Rough figures, taken from calculations and perturbed at random

With approximate r2SCAN, we obtain for the +1 state of the interstitial Au atom in HfSiO4 (zircon-type) a kinetic barrier to long-range diffusion (along [0 0 1]) of 0.38 eV. With approximate HSE06, we obtain for the P_Se-V_W complex in bulk 2H-WSe2 (remark: P_Se–v_W can rearrange into a lower defect) a -1/-2 level relative to the VBM of 0.9 eV. With approximate HSE06, we obtain for Ag_int in charge state +1 in Ga2O3 (β-phase) a kinetic barrier to long-range diffusion (along [0 1 0]) of 0.2 eV. Calculations on the nearest-neighbour pair of C occupying one N site and Si occupying one Al site in 2H-AlN with approximate HSE06 yield a defect-pair binding energy for C_N(0) + Si_Al(+1) → C_N–Si_Al(+1) of 0.27 eV. With approximate HSE06, we obtain for Ga at a Hf site next to Ti on the Hf site in HfZrO4 (Pc) (an ordered alloy) (remark: some electrons of Ga_Hf–Ti_Hf(-4) may be the host's own; the host may rearrange around Ga_Hf–Ti_Hf(-4)) a location of ε(-3/-4) above the valence band edge of 5.12 eV. With approximate HSE06, we obtain for an extra N atom between lattice sites and Mn at a site normally held by Ga on neighbouring sites in wurtzite GaN a neutral binding energy of 2.44 eV. With approximate HSE06, we obtain for the Nb_Ti-V_Ti complex in tetragonal SrTiO3 (I4/mcm) (remark: sensitive to the host's soft mode; the perfect host can distort, which the reference lacks; the host may rearrange around Nb_Ti–v_Ti(+1); Nb_Ti–v_Ti can rearrange into a lower defect; the host may rearrange around v_Ti(0); v_Ti can rearrange into a lower defect) a pair binding energy at total charge +1 of 0.6 eV. With approximate HSE06, we obtain for a complex of La replacing an Al atom and a H_i interstitial in α-Al2O3 a stabilization energy of the pair in La_Al(0) + H_i(-1) → La_Al–H_i(-1) of 0.49 eV. Calculations on interstitial Zn in the 0 charge state in fluorite CaF2 with approximate HSE06 yield a diffusion barrier (in all three dimensions) of 1.05 eV. With approximate HSE06, we obtain for Cl on the O sublattice as a nearest neighbour of a single Al atom replacing Zr in monoclinic ZrO2 a binding energy (positive if they attract) (Al_Zr(-1) + Cl_O(0) → Al_Zr–Cl_O(-1)) of 1.39 eV. Calculations on Ar in interstitial configuration carrying total charge 0 in SnO (P4/nmm) (tetragonal) with approximate HSE06 (remark: The lowest form's or the saddle's largest moves, in the smaller cell and then in HSE06, add up to over 0.8 Å, so HSE06's value is less sure) yield a hopping barrier for long-range diffusion (within the (0 0 1) plane) of 0.11 eV. With approximate r2SCAN, we obtain for Mg_i(+2) in GeO2 (P3121) (α-quartz) a migration barrier (along [0 0 1]) of 0.02 eV. Calculations on a vacancy on the Si site paired with an O_i interstitial in SiGe, ordered as zinc blende (the real alloy is random) with approximate HSE06 (remark: v_Si–O_i(-2) can rearrange into a lower defect) yield an energy lowering upon pairing, v_Si(-2) + O_i(0) → v_Si–O_i(-2) of 0.76 eV. Calculations on the N_Se substitutional defect next to the N_Se substitutional defect in zinc-blende ZnSe (F-43m) with approximate HSE06 yield a binding energy (positive if they attract) (N_Se(-1) + N_Se(-1) + 5 h⁺ → N_Se–N_Se(+3)) of 3.14 eV. With approximate HSE06, we obtain for Sc on the Hf site next to W substituting for Hf in monoclinic HfO2 a pair binding energy at total charge -1 of -0.08 eV. With approximate HSE06, we obtain for substitutional Al on the Si site as a nearest neighbour of Cu at an interstitial site in α-quartz SiO2 (remark: the host may rearrange around Al_Si–Cu_i(-2)) a 0/-2 level relative to the VBM of 7.24 eV. With approximate HSE06, we obtain for S on the C sublattice in the first coordination shell of the N-on-C substitution in 4H-SiC a binding energy (positive if they attract) (N_C(+1) + S_C(+2) → N_C–S_C(+3)) of -0.6 eV. Calculations on Ga substituting for Zn with the O vacancy as its nearest neighbour in crystalline InGaZnO4, with Ga and Zn ordered in rows with approximate HSE06 yield a reaction energy gain for Ga_Zn(+1) + v_O(+2) → Ga_Zn–v_O(+3) of -1.11 eV. With approximate HSE06, we obtain for the P vacancy immediately neighbouring an extra H atom between lattice sites in zinc-blende GaP (F-43m) (remark: v_P–H_i can rearrange into a lower defect; v_P can rearrange into a lower defect) a binding energy of the complex formed via v_P(+1) + H_i(+1) → v_P–H_i(+2) of 1.35 eV. Calculations on the Te_As-V_Ga complex in zinc-blende GaAs with approximate HSE06 (remark: v_Ga can rearrange into a lower defect) yield a neutral-state association energy of 1.81 eV. Calculations on the Ge_Si-Te_Si pair in c-Si with approximate HSE06 yield a neutral complex dissociation energy of 0.22 eV. With approximate HSE06, we obtain for F in place of one S atom next to W replacing a Mo atom in bulk 2H-MoS2 a ε(0/-1) above the valence band maximum of 1.63 eV. With approximate HSE06, we obtain for Al on Si's site next to C on N's site in orthorhombic Si2N2O a binding energy (positive if they attract) (Al_Si(-1) + C_N(0) → Al_Si–C_N(-1)) of -0.21 eV. With approximate r2SCAN, we obtain for Si atom at an interstitial site [0] in GaSb (F-43m) (zinc-blende) a migration barrier (in all three dimensions) of 0.69 eV. Calculations on one P atom in place of a host Te atom in the first coordination shell of substitutional Cl on the Te site in zinc-blende CdTe (F-43m) with approximate HSE06 yield a pair binding energy at total charge 0 of 0.69 eV. Calculations on Bi substituting C and migrating via a C vacancy carrying total charge -1 in diamond with approximate HSE06 (remark: r2SCAN's barrier changed by -0.99 eV from the smaller supercell to the larger, so it may not be converged in the cell's size) yield a migration enthalpy (in all three dimensions) of 11.1 eV. With approximate HSE06, we obtain for the nearest-neighbour configuration of the O_i defect and the Si vacancy in β-Si3N4 (remark: v_Si–O_i(0) can rearrange into a lower defect; v_Si–O_i can rearrange into a lower defect; v_Si can rearrange into a lower defect) a binding energy for v_Si(0) + O_i(0) → v_Si–O_i(0) of 2.52 eV. With approximate HSE06, we obtain for the nearest-neighbour configuration of a vacant In site and C at a site normally held by P in cubic InP (F-43m) (remark: C_P–v_In(+3) can rearrange into a lower defect; C_P–v_In(+1) can rearrange into a lower defect; C_P–v_In can rearrange into a lower defect) a +3/+1 thermodynamic level below the CBM of 1.45 eV. Calculations on In substituting for Zn adjacent to a single Ag atom replacing Zn in wurtzite ZnO (P63mc) with approximate HSE06 yield a binding energy (Fermi level at the conduction band's bottom) of 0.37 eV. With approximate HSE06, we obtain for the interstitial Hf atom in charge state +2 in YF3 (Pnma) (orthorhombic) (remark: At the highest saddle the closed shell isn't the lowest electronic state) a long-range migration barrier (along [0 1 0]) of 1.39 eV. Calculations on the nearest-neighbour configuration of Ga on the Ge sublattice and the Ga-on-Ge substitution in diamond-cubic Ge with approximate HSE06 (remark: Ga_Ge–Ga_Ge(-1) may not be converged) yield a ε(-1/-2) referenced to the valence band edge of 0.24 eV.